| Crystal | Space group | Theory | Remark | Result |
|---|---|---|---|---|
| CaLa8Rh4 | C2/m, no. 12 | ML-DFT-r2SCAN | - | unscreened plasma frequency 2.06 eV |
| a-Ta0.7Si0.3O0.84N0.21 on top of 4H-SiC | - | ML-r2SCAN with hybrid band edges | a learned potential made the glass; this method failed a lab check | CBO (insulator minus the semiconductor) 0.22 eV |